Estimates, from a fitted model

For each compound: ML-estimated refractive index; ML-estimated thermal conductivity [W/(m K)]; ML-estimated formation enthalpy [eV/at.]; ML-estimated Vickers hardness [gigapascals]
As2 Mg1 Sn1: 3.25 5.6 -0.37 3.63
Cu1 O4 Se1: 1.87 3.10 -0.8 3.71
Cs1 La1 N2: 2.49 2.11 -0.72 2.94
Cl3 Na1 Zn1: 1.60 1.03 -1.7 0.65
Au1 Bi1 F12 Sr1: 1.53 0.92 -2.0 1.85
CsZnF3: 1.51 2.01 -2.9 1.90
Ba3TbSe4Cl: 2.33 0.90 -2.4 1.96
Ca3Zn3Ga2N6: 2.45 4.65 -0.71 9.6
Cs1 I3 Mg1: 1.88 0.465 -1.5 0.69
CsNdF4: 1.51 1.67 -3.9 1.65
Br2 Eu1: 1.83 1.02 -2.4 0.68
I6 Na1 Rb1 Sn1: 2.12 0.405 -0.9 0.59
H4 Mn1 N1 O4: 1.60 1.54 -0.9 0.81
Br8 Ga2 Sr1: 1.82 0.499 -1.5 0.84
I3 Sc1: 2.30 1.24 -1.4 1.03
Al6In4Hg3S18: 2.36 1.02 -0.9 2.69